Machine-learning estimates, not calculations

* Si, mobile interstitial La with charge +1, diamond-cubic: ML-predicted r2SCAN migration energy 1.41 eV
* monoclinic ZrO2 [P21/c], substitutional Mg on the Zr site with the O interstitial as its nearest neighbour: ML-predicted HSE06 (remark: shallow levels aren't counted) 0/-2 charge-state transition energy above the VBM 1.75 eV
* rutile TiO2, Al at a site normally held by Ti and the I_O substitutional defect side by side: ML-estimated HSE06 binding energy (positive if they attract) (Al_Ti(-1) + I_O(+3) → Al_Ti–I_O(+2)) 0.81 eV
* bulk 2H-MoS2, V_Mo-Cl_i pair: surrogate HSE06 (remark: shallow levels aren't counted) transition level above valence band (0/-1) 0.42 eV